Estimates, from a fitted model

# ML-estimated Debye temperature θ_D [kelvins]; ML-estimated coefficient of thermal expansion [10⁻⁶/K]
CrAl$_4$ = 539 13.7
Zn$_3$Ba$_6$CeSb$_7$ = 199 15.8
O$_4$Nb$_2$Te$_8$ = 181 15.3
GaCrSeO6 = 531 8.5
Cr$_{0.88}$Ru$_{0.12}$ (Im$\bar{3}$m, cubic) = 544 8.9
PdBr = 158 25.9
Ag$_2$Bi$_{0.02}$Hg$_{0.98}$I$_4$ = 82.6 16.7
Fe$_{0.98}$Co$_{0.02}$P = 635 11.6
MgCuK$_2$ = 154 38.3
PtMgSb = 261 12.2
SrAs$_2$Si$_2$ = 332 10.0
Bi2IrNiO6 = 286 9.8
Sn$_{0.7}$In$_{0.3}$Te (Fm$\bar{3}$m, cubic) = 189 20.5
BaRu$_2$As$_{1.96}$P$_{0.04}$ = 274 11.2
Ni$_2$Ga$_2$LuC = 297 10.7
CCo$_2$Si$_2$Nd$_2$ (C2/m, monoclinic) = 367 9.8